# Surrogate-model predictions for real and hypothetical materials (not calculations)

At the ML-r²SCAN+U level, monoclinic CeK2O3 in No. 12 (at 300 kelvin) shows an isotope-pure lattice thermal conductivity (LTC) of 3.3 W/(m·K). At the ML-DFT (r2SCAN) level, CsRb5SrSi8O20 in P21212 (temperature: 300) shows a r2SCAN-BTE orientationally averaged lattice thermal conductivity at 300 K in the isotopically pure limit of 0.73 W/(m·K). According to ML-DFT (r2SCAN), Sr2CaPr2Ti3O12 in P1 has a r2SCAN-BTE orientationally averaged lattice thermal conductivity at 300 K in the isotopically pure limit of 2.12 W/(m·K). According to ML-DFT (r2SCAN), monoclinic SbPO4 in No. 14 has a r2SCAN-BTE orientationally averaged lattice thermal conductivity at 300 K in the isotopically pure limit of 1.47 W/(m·K). According to ML-DFT (r2SCAN), hexagonal AlLuO3 in No. 185 (temperature: 300) has a r2SCAN-BTE orientationally averaged lattice thermal conductivity at 300 K in the isotopically pure limit of 15.6 W/(m·K). According to ML-DFT (r2SCAN), RbNbS5 in P21/c (at 300 K) has an isotope-pure lattice thermal conductivity (LTC) of 0.75 W/(m·K). According to ML-DFT (r2SCAN), orthorhombic AlNaRb2O3 in No. 67 (at 300 kelvin) has an isotope-pure lattice thermal conductivity (LTC) of 2.70 W/(m·K). According to ML-DFT (r2SCAN), LiBe2AsS4 in I-42m has a r2SCAN-BTE orientationally averaged lattice thermal conductivity at 300 K in the isotopically pure limit of 11.3 W/(m·K). According to ML-DFT (r2SCAN), orthorhombic BaGe8O14 in No. 55 has a r2SCAN-BTE orientationally averaged lattice thermal conductivity at 300 K in the isotopically pure limit of 5.2 W/(m·K). According to ML-DFT (r2SCAN), monoclinic GaSr3N3 in No. 9 has a r2SCAN-BTE orientationally averaged lattice thermal conductivity at 300 K in the isotopically pure limit of 2.66 W/(m·K). According to ML-r²SCAN+U, MnP2O7 in P21 (at 300 K) has an isotope-pure lattice thermal conductivity (LTC) of 5.6 W/(m·K). At the ML-DFT (r2SCAN) level, Mg2SiO4 in I-42d (at 300 K) shows an isotope-pure lattice thermal conductivity (LTC) of 12.4 W/(m·K). According to ML-r²SCAN+rVV10, hexagonal Al4GeC4 in No. 186 (temperature: 300) has a r2SCAN-BTE orientationally averaged lattice thermal conductivity at 300 K in the isotopically pure limit of 26.3 W/(m·K). According to ML-r²SCAN+rVV10, BaAcAgS3 in Cmcm (at 300 K) has an isotope-pure lattice thermal conductivity (LTC) of 1.53 W/(m·K). According to ML-DFT (r2SCAN), monoclinic CuLa3O6 in No. 10 (at 300 kelvin) has an isotope-pure lattice thermal conductivity (LTC) of 5.2 W/(m·K). According to ML-r²SCAN+U, monoclinic NaO4Se in No. 14 (at 300 kelvin) has an isotope-pure lattice thermal conductivity (LTC) of 0.98 W/(m·K). At the ML-DFT (r2SCAN) level, rhombohedral IrMgSr3O6 in No. 167 (at 300 kelvin) shows an isotope-pure lattice thermal conductivity (LTC) of 4.0 W/(m·K). According to ML-r²SCAN+U, rhombohedral Ni3SeO6 in No. 146 (at 300 kelvin) has an isotope-pure lattice thermal conductivity (LTC) of 14.2 W/(m·K). At the ML-r²SCAN+rVV10 level, MgCd2Te3 in Cc shows a r2SCAN-BTE orientationally averaged lattice thermal conductivity at 300 K in the isotopically pure limit of 3.6 W/(m·K). According to ML-r²SCAN+rVV10, tetragonal La2CaS4 in No. 122 (at 300 kelvin) has an isotope-pure lattice thermal conductivity (LTC) of 1.97 W/(m·K). According to ML-r²SCAN+rVV10, triclinic ordered CsSi1.5Ge1.5P2 in No. 2 (at 300 kelvin) has an isotope-pure lattice thermal conductivity (LTC) of 1.57 W/(m·K). According to ML-DFT (r2SCAN), orthorhombic ScCuLa2Se5 in No. 36 (temperature: 300) has a r2SCAN-BTE orientationally averaged lattice thermal conductivity at 300 K in the isotopically pure limit of 1.82 W/(m·K). According to ML-DFT (r2SCAN), SrMg2CdSe4 in R-3m (temperature: 300) has a r2SCAN-BTE orientationally averaged lattice thermal conductivity at 300 K in the isotopically pure limit of 2.12 W/(m·K). According to ML-r²SCAN+rVV10, triclinic Ca9Li2FrGe6Cl39 in No. 2 has a r2SCAN-BTE orientationally averaged lattice thermal conductivity at 300 K in the isotopically pure limit of 0.41 W/(m·K). At the ML-DFT (r2SCAN) level, monoclinic ordered CuAlTe0.5S1.5 in No. 5 (at 300 kelvin) shows an isotope-pure lattice thermal conductivity (LTC) of 5.5 W/(m·K). At the ML-DFT (r2SCAN) level, monoclinic MoHfNa2O6 in No. 14 (at 300 kelvin) shows an isotope-pure lattice thermal conductivity (LTC) of 3.14 W/(m·K). At the ML-DFT (r2SCAN) level, monoclinic C26H20N2 in No. 5 shows a r2SCAN-BTE orientationally averaged lattice thermal conductivity at 300 K in the isotopically pure limit of 1.72 W/(m·K). According to ML-DFT (r2SCAN), hexagonal BeCN2 in No. 185 (at 300 kelvin) has an isotope-pure lattice thermal conductivity (LTC) of 75 W/(m·K). At the ML-r²SCAN+rVV10 level, Mg2Cd3SeS4 in I-4m2 (at 300 K) shows an isotope-pure lattice thermal conductivity (LTC) of 6.2 W/(m·K). According to ML-r²SCAN+U, knebelite (FeMnSiO4) (at 300 kelvin) has an isotope-pure lattice thermal conductivity (LTC) of 3.9 W/(m·K). According to ML-r²SCAN+rVV10, Ba2GeTe2Se2 in P21/m (at 300 K) has an isotope-pure lattice thermal conductivity (LTC) of 0.80 W/(m·K). According to ML-DFT (r2SCAN), orthorhombic NiGaAlO4 in No. 40 (temperature: 300) has a r2SCAN-BTE orientationally averaged lattice thermal conductivity at 300 K in the isotopically pure limit of 27.3 W/(m·K).